Every entry in this file is a machine-learned estimate of what the listed functional would return, not a calculated or measured result. Some random noise has been added.

In the case of an interstitial F atom at the plane of contact between amorphous Y0.8Al0.2O1.5 and Si(001) (remark: an idealized interface; a learned potential made the glass), the interface segregation energy (referenced to the dopant inside the semiconductor, negative if the best interface site attracts it) from ML-r2SCAN is about -1.8 eV.
Checked the ML-r2SCAN segregation energy per atom (most stable interface position minus a position inside the semiconductor) for Mn at an interstitial site at the interface of ScCo on Si(110) (remark: an idealized interface) and got -2.1 eV.
Our ML-r2SCAN estimate of the interfacial segregation energy for the W_i defect at the interface that Si(110) forms with ScAg (relaxed from COD 1509537) (remark: an idealized interface) is -2.7 eV.
If you need the best-site segregation energy (interface minus semiconductor interior) for the Ni_i defect at the plane of contact between VSi2 (CrSi2 type) and SiGe(001) (remark: an idealized interface), ML-r2SCAN gives -1.8 eV.
For the energy of segregation (dopant at the optimal interface site minus dopant in the semiconductor) of an interface between PdSn4 (relaxed from COD 1536196) and Si(110) containing an extra Fe atom between lattice sites (remark: an idealized interface), ML-r2SCAN yields about -1.3 eV.
ML-r2SCAN interfacial segregation energy (energy at the preferred interface site, taking the semiconductor interior as zero) for Zn at a site normally held by Si at the Ti3Rh5/SiGe(110) interface (remark: an idealized interface): -1.0 eV.
With exchange and correlation described by ML-r2SCAN, the segregation energy per atom (most stable interface position minus a position inside the semiconductor) for the Hf5Ge3/SiGe(001) interface with the Te_Si substitutional defect (remark: an idealized interface) is -2.86 eV.
With ML-r2SCAN, the segregation energy (dopant energy at the best interface site minus that inside the semiconductor) for a single Cu interstitial placed at the Zr5Ge3-on-SiGe(001) interface (remark: an idealized interface) is -1.70 eV.
In the ML-r2SCAN description of the Bi_Ge substitutional defect at the Ni2Ge (Co2Si type)/Ge(001) interface (remark: an idealized interface), the energy of segregation (dopant at the optimal interface site minus dopant in the semiconductor) is -1.6 eV.
This section concerns the P_Si substitutional defect at the plane of contact between Yb3Ge5 (AlB2 type with ordered vacancies) and Si(111) (remark: an idealized interface), whose segregation energy (minimum dopant energy over interface sites minus its energy within the semiconductor) in ML-r2SCAN is -0.9 eV.
If you need the segregation energy (energy change on moving the dopant from inside the semiconductor to its most stable interface site) for substitutional Bi on the Si site located at the Si(110)/CoSi boundary (remark: an idealized interface), ML-r2SCAN gives -1.37 eV.
Our ML-r2SCAN estimate of the segregation energy (best interface site versus semiconductor bulk, negative values favour pile-up) for amorphous Y0.8Ta0.2O1.7 on SiGe3(001) with a substitutional Al atom at the interface (remark: an idealized interface; a learned potential made the glass) is -0.32 eV.
What does ML-r2SCAN give for the segregation energy (best interface site versus semiconductor bulk, negative values favour pile-up) of Fe at an interstitial site at the buried interface of V (bcc)-covered SiGe(001) (remark: an idealized interface)? -2.4 eV.
In ML-r2SCAN, the interfacial dopant segregation energy associated with Fe at an interstitial site at the SiGe(001) face beneath a layer of GdSi (FeB type) (remark: an idealized interface) is -3.6 eV.
For a system consisting of S occupying one Si site sitting between the TiNi2Ga film and the Si(111) surface (remark: an idealized interface), the ML-r2SCAN segregation energy (energy change on moving the dopant from inside the semiconductor to its most stable interface site) is about -1.0 eV.
Method: ML-r2SCAN; property: minimum segregation energy (interface minus semiconductor interior, at the most favourable site); structure: an extra S atom between lattice sites sitting between the amorphous Hf2La2O7 film and the Si(001) surface (remark: an idealized interface; a learned potential made the glass); value: about -3.0 eV.
In ML-r2SCAN, the segregation energy (negative when the best interface site is more stable than a site inside the semiconductor) associated with interstitial N at the Ni2Ga3/Ge(001) interface (remark: an idealized interface) is -1.6 eV.
